Surrogate-model predictions

## Pt$_{2}$Ge$_{3}$ (100)/AgInO$_{2}$ (01$\bar{1}$2) interface
ML-r²SCAN+rVV10 results
remark: this method failed a lab check: work of separation
work of separation: 1.5 J m-2

## AuSn (10$\bar{1}$0)/VNi$_{3}$ (101) interface
ML-r²SCAN+rVV10 results
work of separation: 3.2 J m-2

## CdSnP$_{2}$ (100)/PtGeSe (010) interface
ML-r²SCAN+rVV10 results
work of separation: 1 J m-2

## ScB$_{12}$ (110)/rhombohedral LaAlO$_{3}$ (10$\bar{1}$4) interface
ML-r²SCAN+rVV10 results
remark: this method failed a lab check: work of separation
work of separation: 2.5 J m-2

## Fd-3m ZnFe2O4(100) on C2/m Ga2O3(100)
ML-r²SCAN+rVV10 results
work of separation: 1.4 J m-2

## SbI$_{3}$ (0001)/Li$_{3}$As (0001) interface
ML-r²SCAN+rVV10 results
work of separation: 0.5 J m-2

## MnAl (001)/FeS$_{2}$ (100) interface
ML-r²SCAN+rVV10 results
remark: this method failed a lab check: work of separation
work of separation: 2.7 J m-2

## LuIr$_{2}$ (110)/Ru$_{2}$Si (010) interface
ML-r²SCAN+rVV10 results
work of separation: 4.6 J m-2

## interface between Pb (111) and TiSi-ended Ti$_{5}$Si$_{3}$ (10$\bar{1}$1)
ML-r²SCAN+rVV10 results
remark: this method has passed no lab check, and failed one on pairs that react
work of separation: 1.7 J m-2

## LaSe (100)/NdTe (100) interface
ML-r²SCAN+rVV10 results
work of separation: 1.3 J m-2

## P63/mmc Ti(0001) on F-43m SiC(110)
ML-r²SCAN+rVV10 results
remark: this method failed a lab check: work of separation
work of separation: 5 J m-2

## AuZn (110)/Nb$_{3}$Au (100) interface
ML-r²SCAN+rVV10 results
work of separation: 3.3 J m-2

## Zn (0001)/FeSi (110) interface
ML-r²SCAN+rVV10 results
remark: this method failed a lab check: work of separation
work of separation: 2.3 J m-2

## Pm-3n Mo3Si(100) on Pm-3n Mo3Ge(100)
ML-r²SCAN+rVV10 results
work of separation: 5.1 J m-2

## CoSi$_{2}$ (110)/MnIr (112) interface
ML-r²SCAN+rVV10 results
work of separation: 4.3 J m-2

## ZrS$_{3}$ (001)/rhombohedral InSe (0001) interface
ML-r²SCAN+rVV10 results
work of separation: 0.3 J m-2